Estimates from a network trained on simulations for real and hypothetical materials (not calculations):

| Compound | Space group | Method | Theoretical minimum κL [W/(m K)] |
|---|---|---|---|
| Rb2ZnTe2 | Ibam | ML-r2SCAN+rVV10 | 0.260 |